a film of trigonal BeF2 (10-11) on tetragonal PbTiO3 (100) was studied in ML-r²SCAN+rVV10 (remark: this method failed a lab check), where its work of interfacial separation equals 1.22 J m⁻².
TaB2 on Si (110) was studied in ML-r²SCAN with HSE06 band edges (remark: this method failed a lab check), where its barrier height Φ_Bn equals 0.45 eV.
Within ML-r²SCAN+rVV10 with HSE06 band edges, a Te-on-Zn antisite defect in ZnTe (zinc telluride) [P3221] (optimal growth conditions for forming the defect) (remark: further charges may be stable) is found to have a midgap formation energy of 1.54 eV.
Within ML-DFT (r2SCAN), a neutral Ta vacancy defect in TaC (tantalum carbide) [Fm-3m] (Ta-rich conditions) is found to have an E_form of 3.41 eV.